crystal; space group; case; theory; remark; result
MoSe2 monolayer–amorphous Zr0.6Be0.4O1.6 interface; -; -; ML-r²SCAN with hybrid band edges; "a learned potential made the glass; this method failed a lab check"; electron barrier 1.89 eV
amorphous Sn17S83; -; -; ML-r2SCAN meta-GGA; a learned potential made the glass; static dielectric constant 8.1
orthorhombic SnHfO4; Ccc2; neutral oxygen vacancy, O-rich; ML-r2SCAN meta-GGA; -; defect formation energy 4.65 eV
Be(0001) on Ta2C(01−11) (anti-CdI2 structure); -; -; ML-r²SCAN+rVV10; this method failed a lab check; work of separation 3.43 J/m²
orthorhombic TaCoO4; Cmcm; neutral oxygen vacancy, O-rich; ML-r2SCAN meta-GGA; -; defect formation energy 3.73 eV
interface of β-Ga1.25Al0.75O3 with β-Al0.25In0.25Ga1.5O3, (001) orientation, at the in-plane lattice constant of β-Al1.25In0.5Ga0.25O3; -; -; an ML model of a dielectric-dependent hybrid + spin-orbit coupling; this method failed a lab check; electron barrier from the first layer into the second -0.60 eV
Ca impurity in Ti at T = 750 K; -; -; ML-r2SCAN meta-GGA; -; free energy of segregation to grain boundaries -0.31 eV
cubic Ir3Zn; Pm-3m; (110) surface; ML-r2SCAN meta-GGA; -; work function 4.91 eV